Estimated by a model fitted to DFT

RuO2(110)/SrTl(100) junction by ML-predicted r2SCAN+rVV10 -> W_sep 3.12 J m⁻²
LaFeO3(100)/CuInSe2(110) junction by ML-predicted r2SCAN+rVV10 -> W_sep 1.15 J m⁻²
Pnma PbBr2(001) on R-3m RbYS2(0001) by ML-predicted r2SCAN+rVV10 -> W_sep 0.22 J m⁻²
P21/m Ir4Si5(001) on C2/m Al2O3(100) by ML-predicted r2SCAN+rVV10 (remark: this method failed a lab check: work of separation) -> W_sep 0.55 J m⁻²